Output of a DFT surrogate for real and hypothetical materials

Zn2TiGd6Se4O9 (C2/m)
functional: ML-r²SCAN
single-crystal elastic constant C12: 62 GPa

GaPdMn2 (F-43m)
functional: ML-r²SCAN
slope of ln(magnetic moment) vs. ln(volume): 0.6